Estimates for ideal, clean interfaces

Nb₃Se₄ (10-10) (P6₃/m) covered by Ag (110) (Fm-3m) by ML-predicted r²SCAN+rVV10 → ideal work of separation 1.2 J m-2
I4/mcm Co2B(101) on I-42d ZnSnAs2(110) by ML-predicted r²SCAN+rVV10 (remark: this method failed a lab check: work of separation) → ideal work of separation 2.2 J m-2
HfO₂ (101) (P4₂/nmc) covered by Nb₃Pt (111) (Pm-3n) by ML-predicted r²SCAN+rVV10 (remark: this method failed a lab check: work of separation) → ideal work of separation 2.3 J m-2
CsICl₂ (11-20) (R-3m) covered by TmAu (110) (Pm-3m) by ML-predicted r²SCAN+rVV10 (remark: this method failed a lab check: work of separation) → ideal work of separation 1.8 J m-2
KTbS₂ (0001) (R-3m) covered by WSi₂ (110) (I4/mmm) by ML-predicted r²SCAN+rVV10 (remark: this method failed a lab check: work of separation) → ideal work of separation 0.3 J m-2
R-3m Y2C(0001) on R-3c Zr3O(0001) by ML-predicted r²SCAN+rVV10 → ideal work of separation 2.5 J m-2
ZrSe₂ (0001) (P-3m1) covered by Er (10-10) (P6₃/mmc) by ML-predicted r²SCAN+rVV10 (remark: this method failed a lab check: work of separation) → ideal work of separation 2.3 J m-2
R-3c Ti2O3(01-12) on Pca21 HfO2(210) by ML-predicted r²SCAN+rVV10 (remark: this method failed a lab check: work of separation) → ideal work of separation 2.3 J m-2
Co₂MnSi (111) (Fm-3m) covered by Ir₂Si (001) (Pnma) by ML-predicted r²SCAN+rVV10 → ideal work of separation 4.3 J m-2
ThCl₄ (001) (I4₁/amd) covered by Ga₂O₃ (100) (C2/m) by ML-predicted r²SCAN+rVV10 → ideal work of separation 0.4 J m-2
C2/m TiO(001) on F-43m CuI(110) by ML-predicted r²SCAN+rVV10 (remark: this method failed a lab check: work of separation) → ideal work of separation 1.1 J m-2
I4/mmm HfH2(101) on Fm-3m K2Te(111) by ML-predicted r²SCAN+rVV10 (remark: this method failed a lab check: work of separation) → ideal work of separation 0.3 J m-2
Na₂S (110) (Fm-3m) covered by CuS (0001) (P6₃/mmc) by ML-predicted r²SCAN+rVV10 (remark: this method failed a lab check: work of separation) → ideal work of separation 0.8 J m-2
CaO₂H₂ (0001) (P-3m1) covered by HfTe₂ (0001) (P-3m1) by ML-predicted r²SCAN+rVV10 (remark: this method failed a lab check: work of separation) → ideal work of separation 0.2 J m-2
InF₃ (10-14) (R-3c) covered by Ir₂Si (010) (Pnma) by ML-predicted r²SCAN+rVV10 (remark: this method failed a lab check: work of separation) → ideal work of separation 1.4 J m-2
Cu (100) (Fm-3m) covered by TiSb₂ (101) (I4/mcm) by ML-predicted r²SCAN+rVV10 → ideal work of separation 2.2 J m-2
W₂C (010) (Pbcn) covered by Nb₅N₆ (0001) (P6₃/mcm) by ML-predicted r²SCAN+rVV10 → ideal work of separation 2.7 J m-2
Pmmn Cu3Al(021) on P-6m2 WC(11-20) by ML-predicted r²SCAN+rVV10 → ideal work of separation 3.4 J m-2
Zr (10-11) (P6₃/mmc) covered by Ti (0001) (P6₃/mmc) by ML-predicted r²SCAN+rVV10 → ideal work of separation 3.8 J m-2
MnO₂ (100) (P4₂/mnm) covered by SrS₂ (112) (I4/mcm) by ML-predicted r²SCAN+rVV10 → ideal work of separation 1.2 J m-2
RuSe₂ (100) (Pa-3) covered by Al (111) (Fm-3m) by ML-predicted r²SCAN+rVV10 (remark: this method failed a lab check: work of separation) → ideal work of separation 1.3 J m-2
HgPo (110) (Fm-3m) covered by ThN (100) (Fm-3m) by ML-predicted r²SCAN+rVV10 → ideal work of separation 1.8 J m-2
Mo (110) (Im-3m) covered by Zr (0001) (P6₃/mmc) by ML-predicted r²SCAN+rVV10 → ideal work of separation 4.6 J m-2
Pm-3m ThRh3(110) on I-42d CuGaS2(101) by ML-predicted r²SCAN+rVV10 (remark: this method failed a lab check: work of separation) → ideal work of separation 2.3 J m-2